ML estimates for possibly hypothetical materials (not first-principles results).

Formula, Symmetry, Case, Method, Remark, Result
Ni2TaCaLi2O7, "P212121, No. 19", -, ML-r2SCAN+U, -, mh* 2.76 m_0
GaZn2PN4, "Pmn21, No. 31", "Zn diffusion via vacancies, ion charge: 2, path: the easiest", ML-HSE06 on a learned potential's paths, -, migration barrier Em 1.04 eV
Sr3Mg3AlW2N9, Imma, -, ML-DFT-HSE06, -, predicted bandgap energy 3.32 eV
Y4Li3CaO12, "Im-3, No. 204", -, ML-r2SCAN+U, -, modulus of rigidity 47.1 GPa
CaB5O8(OH)·H2O, "P21/c, No. 14", -, ML-DFT-r2SCAN, -, electron effective mass m* 0.62 m_0
YNi5Ge8Pt6, "P6/mmm, No. 191", "one germanium and one platinum atom with their lattice sites swapped, charge: 0", ML-DFT-r2SCAN, -, defect formation energy E_form of a closely spaced antisite pair 1.20 eV
SnNaI3(01-12) slab, "R3c, No. 161", -, ML-r2SCAN+rVV10, -, surface energy 0.18 J/m^2
K3N(O2)4, I-42m, -, ML-DFT-r2SCAN, -, ε_inf 2.26
InTl2AsSe4, "R-3m, No. 166", -, ML-DFT-r2SCAN, -, εs 78
"tetragonal Fe2B(001)/cubic Ca3SnO(100) contact, coincidence cell 2", -, -, ML-r2SCAN+rVV10 with HSE06 band edges, this method failed a lab check, electron Schottky barrier 0.78 eV
ZnxCd1−xSe (x = 0.125)/HgxMg1−xS (x = 0.25) on GaAs(001), -, -, ML-HSE06 with spin–orbit coupling, this method failed a lab check, conduction-band offset (Hg0.25Mg0.75S minus Zn0.125Cd0.875Se) 0.46 eV
CdSrS2, "Pnma, No. 62", "neutral S vacancy, S-rich conditions", ML-r2SCAN+rVV10, -, E_form 2.92 eV
AlPdCa(001) slab, "Pnma, No. 62", -, ML-DFT-r2SCAN, -, E_vac − EF 2.86 eV
Zn3P4, "Fdd2, No. 43", "neutral Zn vacancy, Zn-rich conditions", ML-r2SCAN+rVV10, -, E_form 1.97 eV
Pd2Ni4Cu3O12, "Ima2, No. 46", -, ML-DFT-HSE06, -, predicted bandgap energy 0.03 eV
V6Fe4Mg3O24(010) slab, "P-1, No. 2", from the bulk band edges, ML-r2SCAN+U, -, ionization potential 7.65 eV
TaYMnCo3, R3m, (11-23) surface, ML-DFT-r2SCAN, -, surface energy 2.11 J/m^2
W2Sc2CaO8, "C2/c, No. 15", -, ML-DFT-r2SCAN, -, direction-averaged phonon thermal conductivity of the isotopically pure crystal at 300 K from the Boltzmann transport equation with r2SCAN 5.5 W/(m K)
Ag8PtZn6Ru9(0001) slab, "P31m, No. 157", -, "ML-BEEF-vdW, on RPBE's structures", -, E_ads(H) from BEEF-vdW 0.17 eV
ZnB2Se4, "P21/c, No. 14", -, ML-DFT-r2SCAN, without LO-TO splitting, highest-frequency Γ mode without LO–TO splitting 670 cm^-1
"cubic SrTiO3(110) on top of CrB-type TaB(111), coincidence cell 3", -, -, ML-r2SCAN+rVV10, this method failed a lab check, interface separation energy 2.10 J/m^2
Ca2GeAs2, "P21/c, No. 14", -, "ML-HSE06 with spin-orbit coupling where it matters, over all directions", -, electron effective mass m* 0.46 m_0
Ba6Ca15TiSi3Ni12, "P4/mmm, No. 123", -, ML-DFT-r2SCAN, -, predicted bandgap energy 0.00 eV
InHg3Ti4(112) slab, "P4/mmm, No. 123", -, ML-RPBE, -, oxygen adsorption energy calculated with the RPBE functional -2.44 eV
samarium cuprate, "I4/mmm, No. 139", -, ML-DFT-HSE06, -, ε_inf 4.66
Mg3MoO6, R-3, -, ML-DFT-r2SCAN, -, modulus of rigidity 70 GPa
ZrGa on β-Ga2O3(010), -, -, ML-r2SCAN with HSE06 band edges, this method failed a lab check, electron Schottky barrier 0.16 eV
Mo6W3V2Nb, "Cmmm, No. 65", -, "ML-r2SCAN, quasi-harmonic to first order", -, average linear CTE at 300 K (r2SCAN) 5.4 10⁻⁶/K
Ba2MgSn3Ge4, R3m, -, ML-DFT-r2SCAN, -, ΔHf -0.37 eV atom⁻¹
Ni4ZnSc(311) slab, "F-43m, No. 216", -, ML-DFT-r2SCAN, -, surface energy 2.09 J/m^2
Ba3Al3Bi2H3Pb, P3m1, -, ML-GW (G0W0 from r2SCAN), -, predicted bandgap energy 0.95 eV
Tl2NaTiOF5, I4mm, -, ML-DFT-r2SCAN, -, predicted bandgap energy 3.62 eV